Estimates for ideal, clean interfaces

At the estimated r²SCAN+rVV10 level, Pm-3m Cu3Au(100) on I4/mmm MoSi2(110) shows a work of separation of 3.54 J/m².

According to estimated r²SCAN+rVV10, Fd-3m Fe3O4(110) on Fd-3m ZnAl2O4(110) (remark: this method failed a lab check: work of separation) has a work of separation of 4.11 J/m².

According to estimated r²SCAN+rVV10, P6/mmm MgB2(10-11) on Pnma CaH2(001) (remark: this method failed a lab check: work of separation) has a work of separation of 1.28 J/m².

At the estimated r²SCAN+rVV10 level, I41/amd Sn(100) on F-43m ZnTe(110) (remark: this method failed a lab check: work of separation) shows a work of separation of 0.43 J/m².

At the estimated r²SCAN+rVV10 level, Pm-3m NbRh3(111) on Fm-3m Al(111) shows a work of separation of 5.04 J/m².

At the estimated r²SCAN+rVV10 level, zirconium(10$\bar{1}$1)/dimolybdenum carbide (111) shows a work of separation of 4.48 J/m².

According to estimated r²SCAN+rVV10, ruthenium(0001)/MgCu$_2$(100) has a work of separation of 3.49 J/m².

At the estimated r²SCAN+rVV10 level, Zr$_5$Te$_6$(11$\bar{2}$0)/TmTl(110) shows a work of separation of 1.59 J/m².

At the estimated r²SCAN+rVV10 level, Ni(001) on YTaO4(−111) (M′-fergusonite structure) (remark: this method failed a lab check: a work of adhesion's change between two substrates) shows a work of separation of 1.47 J/m².

According to estimated r²SCAN+rVV10, lutetium monosulfide (100)/aluminum phosphide (100) (remark: this method failed a lab check: work of separation) has a work of separation of 1.71 J/m².

According to estimated r²SCAN+rVV10, P4/mmm BaNb7O9(001) on P63/mmc NiAs(10-11) has a work of separation of 1.21 J/m².

According to estimated r²SCAN+rVV10, c-BN(110)/tristrontium silicate (101) has a work of separation of 1.51 J/m².

According to estimated r²SCAN+rVV10, P42/mnm MoO2(100) on P4/mmm NbRu(101) has a work of separation of 2.77 J/m².

At the estimated r²SCAN+rVV10 level, P63/mmc Nd(0001) on P63/mmc RhTe(10-10) shows a work of separation of 2.62 J/m².

According to estimated r²SCAN+rVV10, dirhodium phosphide (110)/osmium(0001) has a work of separation of 4.18 J/m².

According to estimated r²SCAN+rVV10, hafnium diboride (10$\bar{1}$1)/LaGa$_2$(10$\bar{1}$2) has a work of separation of 2.27 J/m².